Estimated by a model fitted to DFT

beta-Ga2O3 in C2/m, Cu interstitial paired with a K atom at an interstitial site | ML-HSE06 (remark: shallow levels aren't counted) | thermodynamic +2/0 level above the valence band: 3.69 eV
α-Al2O3, Cu at an Al site paired with a Cl_i interstitial | ML-predicted HSE06 (remark: shallow levels aren't counted) | +1/0 thermodynamic level (from VBM): 1.26 eV